Estimated by a model fitted to DFT

Calculations on the S-Au pair (SC–AuSi) in 4H-silicon carbide with surrogate hybrid DFT (HSE06) yield an E_bind (> 0 is attractive) for (Au_Si-S_C) (q = +1) from Au_Si (q = -1) + S_C (q = +2) of 1.94 eV.

With ML-estimated hybrid DFT (HSE06), we obtain for the Ni-Lu pair (Ni_i–Lu_Hf) in ferroelectric orthorhombic hafnium oxide (remark: shallow levels aren't counted) a (−/2−) level relative to the valence band maximum of 5.45 eV.